Estimated by a model fitted to DFT

Task: estimate the estimated HSE result for the Na(i)-Ag(C) complex in 4H-silicon carbide in P63mc.
Answer: binding energy (positive if they attract) (Ag_C(+1) + Na_i(+1) → Ag_C–Na_i(+2)) 0.25 eV